Surrogate-model predictions

| crystal | functional | remark | interface separation energy [J m⁻²] |
|---|---|---|---|
| film of C2/m NbSb₂(201̄) on P4₂/nmc HfO₂(001) | estimated r²SCAN+rVV10 | this method failed a lab check: work of separation | 0.83 |
| film of Fm3̄m LaMg₃(100) on P6/mmm TaB₂(0001) | estimated r²SCAN+rVV10 | - | 3.13 |
| I4/mmm ZrAl3(001) on I-42d CaGeN2(001) | estimated r²SCAN+rVV10 | this method failed a lab check: work of separation | 2.57 |
| film of Fm3̄m La(110) on F4̄3m ErNiSb(110) | estimated r²SCAN+rVV10 | this method failed a lab check: work of separation | 2.23 |